Predictions of a model fitted to DFT for known or invented materials (not simulated directly):

According to ML-r2SCAN+rVV10 with HSE06 band edges, trigonal HfS$_2$(0001) on top of orthorhombic CsS(010), fit 3 has a valence band offset ΔE$_v$ (positive if lower in the substrate) of -1.16 eV.
At the ML-r2SCAN on a learned potential's paths level, Br migration by the interstitial mechanism in DyMg2Rh2WBrO9 in P-1 (charge: 1, path: the easiest) shows an activation energy for migration of 0.73 eV.
At the ML-DFT (r2SCAN) level, Na$_2$MgO$_2$ (10-4) in P2$_1$/c, #14 shows a γ$_{surf}$ of 0.79 J/m2.
At the ML-DFT (r2SCAN) level, Zr$_4$SnN$_3$ in P4$_2$, #77 shows an E$_f$ of -1.51 eV per atom.
According to ML-DFT (r2SCAN), Ta2NbAs2PO15 in P1 (remark: without LO-TO splitting) has an ω$_{max}$(Γ) of 1141 cm-1.
At the ML-hybrid DFT (HSE06) level, C$_{32}$H$_{32}$N$_6$O$_2$ in P-1, #2 shows a predicted energy band gap of 3.28 eV.
According to ML-DFT (r2SCAN), ZnGa$_2$GeP$_4$ in I-42m, #121 has an ion-clamped dielectric constant (r²SCAN) of 9.8.
According to ML-DFT (r2SCAN), WIrPt in Imm2, #44 has a modulus of rigidity of 172 GPa.
According to ML-hybrid DFT (HSE06), BaSr$_7$Cr$_8$O$_{32}$ in P1, #1 (remark: without LO-TO splitting) has an ω$_{max}$(Γ) of 1002 cm-1.
According to ML-r2SCAN+rVV10, a β-SiB$_3$(100)/orthorhombic Sr$_2$Ta$_2$O$_7$(010) junction (remark: this method failed a lab check) has a work of separation W$_{sep}$ of 1.51 J/m2.
According to ML-r2SCAN+rVV10, antifluorite-type Na$_2$O(111) with a NiAl(110) overlayer (remark: this method failed a lab check) has a work of separation W$_{sep}$ of 0.51 J/m2.
At the ML model of a learned potential level, non-crystalline aluminum silicon lanthanum oxynitride (Si/(Al+Si+La) = 0.2, La/(Al+Si+La) = 0.06, N/(N+O) = 0.27) shows a mass density of 3.23 g/cm³.